At the ML model of a dielectric-dependent hybrid + spin-orbit coupling level, Ba0.5Pb0.5Sn0.75Ti0.25O3/KTaO3 on Y0.5Bi0.5Sc0.5Lu0.5O3(001) (remark: this method failed a lab check) shows a hole barrier from the first layer into the second of 0.27 eV.